# Surrogate-model predictions for real and hypothetical materials

Calculations on monolayer ZrNCl on PdBi2 with ML-r2SCAN+rVV10 yield a unrelaxed work of separation of 0.29 J/m².

With ML-r2SCAN, quasi-harmonic to first order, we obtain for Ag₂RhGa [P4/mmm] a mean linear thermal expansion at 300 K by r2SCAN of 15.4 10⁻⁶/K.

With ML-r2SCAN+rVV10, we obtain for amorphous Co42Te38Ba20 oxide (remark: a learned potential made the glass) a formation energy of -1.73 eV/atom.

Calculations on Ir in dilute solid solution in Ag with ML-DFT-r2SCAN yield a heat of solution from its element of 1.64 eV.